# Neural-network predictions for real and hypothetical materials

ML-DFT-r2SCAN gives an amorphous SiO2/HfO2 stack with an oxide layer whose cations are 50% europium and 50% rubidium (remark: a learned potential made the glass; this method failed a lab check; the HfO2 is largely crystalline) a threshold shift of -1.30 V. ML-DFT-r2SCAN gives GaRu4Y3 [#123] a plasma frequency of 5.1 eV. ML-DFT-r2SCAN gives Hf2ONI2 [R3m] a shear modulus of 23 GPa. ML-DFT-r2SCAN gives PdScSb [#62] a formation energy of -1.0 eV per atom.